Output of a DFT surrogate for possibly hypothetical materials (not first-principles results)

Crystal & Space group & Case & Functional & Remark & Result \\
\hline
Pd8Ge2Sb & I-42m & - & ML-r2SCAN & - & real relative permittivity (n² − k²) at 633 nm -3.8 \\
MgGe$_{4}$Te$_{5}$ & R$\bar{3}$m & - & ML-r²SCAN+rVV10 & - & vibrational Helmholtz free energy at 200 K -17.0 meV/atom \\
C$_{20}$H$_{20}$Cu$_{5}$N$_{6}$O$_{14}$ & P$\bar{1}$ & - & ML-r²SCAN+rVV10 shifted to the HSE06 gap & - & ν$_{d}$ 21.1 \\
TiC & Fm-3m & neutral C vacancy & ML-r2SCAN & - & vacancy-induced change in total magnetic moment 0.000 Bohr magnetons \\
NbV$_{3}$W & C2/m & - & ML-r2SCAN & - & second-order elastic constant C$_{12}$ 156 GPa \\
NaNb2SbO8 & C2/m & - & ML-r²SCAN shifted to the HSE06 gap & - & static electronic birefringence 0.106 \\
trigonal Nd$_{2}$O$_{2}$Se(01$\bar{1}$1)/orthorhombic PdF$_{4}$(110) stack, coincidence cell 2 & - & - & ML-r²SCAN+rVV10 & - & interface dipole -3.87 eV \\
interface between PdGa and GaSb(001) & - & - & ML-r²SCAN with HSE06 band edges & this method failed a lab check & hole Schottky barrier 0.14 eV \\